- intermetallic Sr₂In₁₇ [R-3m]: ML-r²SCAN plasma frequency ωp 4.70 eV
- C₅H₁₂GaN [P2₁/c]: ML-r2SCAN+rVV10 estimated Eg 5.09 eV
- scandium(III) oxide (Sc₂O₃) [Fd-3m], Sc vacancy hopping, ion charge: 3, path: the easiest: ML-HSE06 on a learned potential's paths diffusion energy barrier 1.94 eV
- rhombohedral Al₂O₃(01-12)/CaMoO₄(101) interface, coincidence cell 2: ML-r2SCAN+rVV10 with HSE06 band edges barrier height for holes going from Al₂O₃ to CaMoO₄ 0.51 eV
- amorphous Ge21As26Te53: ML-r2SCAN+D3 (remark: a learned potential made the glass) energy of formation per atom 0.09 eV per atom
- TlTaF₆ (thallium tantalum fluoride) [P2/c], interstitial F: ML-DD-RSH-CAM (remark: further charges may be stable) (1+/0) charge transition level above the VBM 2.29 eV
- La10Al29Co9Sn16 [P-1], (01-1) surface: ML-r²SCAN specific surface energy 1.08 J/m2
- amorphous Ge₁₉As₁₈Te₆₃: ML-r2SCAN with HSE06's shift (remark: a learned potential made the glass; this method failed a lab check) estimated optical gap E_opt from Tauc extrapolation 0.65 eV
- Na2Sb3As6O21F9 [C2/m]: ML-r²SCAN hole effective mass 8.8 m0
- LaNaZnTeO₆ [P2₁]: ML-r²SCAN formation energy from the elements -2.10 eV per atom
- carbon (C) [P6₃/mmc], dilute limit of Ge doping: ML-r2SCAN+rVV10 enthalpy of solution from the pure element 6.00 eV
- Sr₃La₃Ge₈Ir₄ [R3]: ML-r²SCAN compression modulus 89 GPa
- Ag₂GaAlTe₄ (silver gallium aluminum telluride) [I-4], Te-site vacancy: ML-DD-RSH-CAM (remark: further charges may be stable) acceptor ionization energy (0/1-) 1.10 eV
- amorphous Al₀.₈₄Si₀.₀₈Zr₀.₀₄Zn₀.₀₄O₁.₁₉₈N₀.₂₂₈: ML-r²SCAN (remark: a learned potential made the glass) static relative permittivity εr 9.3
- C14H13N5O5 [P-1], neutral N vacancy, N-rich: ML-r²SCAN defect formation enthalpy ΔHf 0.65 eV
- amorphous Ge₂₉S₅₂Se₁₉: ML-r2SCAN+rVV10 (remark: a learned potential made the glass) mass per unit volume 2.99 g/cc